All results below come from a machine-learned surrogate that estimates what the named method would give; none is a calculation or measurement. Some random noise has been added.

The minimum segregation energy (interface minus semiconductor interior, at the most favourable site) that surrogate r2SCAN assigns to interstitial Nb at the interface between Ta2Si and Si(001) (remark: an idealized interface) is -1.4 eV.
The surrogate r2SCAN+rVV10 number for the film-substrate work of separation (including relaxation, with the impurity remaining on the surface where it is more stable) of an overlayer of Rh(111) on MgO(110) (rock salt structure) with 4.8 atoms/nm² of Si at the buried interface (remark: this method failed a lab check: a work of adhesion's change between two substrates) is 2.9 J/m².
The surrogate HSE06 pair binding energy for Mg substituting for Ti with S at a site normally held by O as its nearest neighbour in anatase TiO2 (remark: all defects neutral) is 0.95 eV.
Based on surrogate HSE06, the pair binding energy for P substituting for In and one H atom in place of a host O atom side by side in In2O3 (Ia-3) (remark: all defects neutral) is estimated at 0.1 eV.
If you need the best-site segregation energy (interface minus semiconductor interior) for an interface between Sb (arsenic type) and Si(001) containing an extra Al atom between lattice sites (remark: an idealized interface), surrogate r2SCAN gives -2.7 eV.
The predicted defect-pair binding energy (all species neutral, positive for attraction) for the N_i defect immediately neighbouring a single Au atom replacing Ge in SiGe, ordered as zinc blende (the real alloy is random), using surrogate HSE06, is 1.2 eV.
